Crystal	Symmetry	System	Theory	Remark	Result
YSnTe	P4/nmm	-	ML-r2SCAN	-	formation energy -1.12 eV per atom
ZrVMnSnB₅(0001) surface	P6̄m2	-	ML-r2SCAN	-	surface energy 0.54 J/m²
olivine-type BeAl₂O₄(101)/cubic ZrOS(110) interface	-	-	ML-r2SCAN+rVV10	this method failed a lab check	work of separation 1.71 J/m²
ScTaO₄	P4̄2₁m	F replacing O (F_{O})	an ML model of the study of a defect (r2SCAN, against HSE06's band edges)	further charges may be stable	defect's formation energy in mid-gap, under the growth that favours it -1.18 eV
LiPmHfCu₃S₆(210) surface	Pc	-	ML-r2SCAN	-	surface energy 0.54 J/m²
La₅Sn₃N	P6₃/mcm	-	ML-r2SCAN	-	phonon-limited resistivity at 300 K 193 μΩ cm
C18H11IN2O	P-1	(1-11) surface	ML-r2SCAN+rVV10	-	surface energy 0.12 J/m²
LaNbSe₄	P1̄	-	ML-r2SCAN+rVV10	-	shear modulus 14.7 GPa
Pd2AgSe6	P-31m	-	ML-r2SCAN+rVV10	-	bulk modulus 63 GPa
C2Ir3BF4LiN	P21/c	-	ML-r2SCAN+rVV10	-	predicted band gap 0.17 eV
face-centered cubic Ag(100)/fluorite-type DyH₂(111) interface	-	-	ML-r2SCAN+rVV10	this method failed a lab check	work of separation 1.63 J/m²
cubic ScPt(111)/cubic GaAs(100) interface, coincidence cell 3	-	-	ML-r2SCAN+rVV10	this method failed a lab check	work of separation 2.30 J/m²
β-In0.5Ga1.5O3/β-In0.25Ga1.75O3 on β-Ga2O3(010)	-	-	an ML model of a dielectric-dependent hybrid + SOC	this method failed a lab check	electron barrier from the first layer into the second 0.27 eV
Y₃Mg₇Zn₄	P31m	-	ML-r2SCAN	-	bulk modulus 50.9 GPa
Pm-3m RuAl(100) on P-3m1 MgAl2C2(10-11)	-	-	ML-r2SCAN+rVV10 with HSE06 band edges	this method failed a lab check	electron barrier 1.45 eV
BaCa₂NbInW₂O₁₃	Fm3̄m	Ca vacancy (V_{Ca}), in the growth environment that most promotes this defect	ML-r2SCAN with HSE06 band edges	further charges may be stable	formation energy with Fermi level in mid gap 1.35 eV
AlGaSb (37.5% Al)/AlAsSb (75% Sb) heterojunction, (001) orientation, at the in-plane lattice constant of GaSb	-	-	ML-HSE06 + SOC	this method failed a lab check	electron barrier from the first layer into the second -0.04 eV
amorphous SiO₂/HfO₂ gate stack with 75% W–25% Yb oxide dipole layer	-	-	ML-r2SCAN	a learned potential made the glass; this method failed a lab check; the HfO2 is largely crystalline	threshold shift -0.144 V
Ge₂PN₃	Cmc2₁	N vacancy (V_{N})	ML-r2SCAN with HSE06 band edges	further charges may be stable	transition level above valence band (+1/0) 1.37 eV
Ta3Re6Ni5W4	C2	-	ML-PBEsol	-	phonon-limited resistivity at 300 K 77 μΩ cm
trigonal CaZn₂P₂(0001)/trigonal Te(101̄0) stack, coincidence cell 2	-	-	ML-r2SCAN+rVV10 with HSE06 band edges	-	valence offset (film less substrate) 0.06 eV
Ba₂H₄LiNaO₅	P1̄	-	ML-r2SCAN+rVV10	-	hole mass 6.9 m_e
La(CS₃)F	P6̄2c	-	ML-r2SCAN	-	static dielectric constant 11.4
B1 KI(100)/anti-PbCl2-type Cs₂S(101) stack	-	-	ML-r2SCAN+rVV10 with HSE06 band edges	-	valence offset (film less substrate) -1.78 eV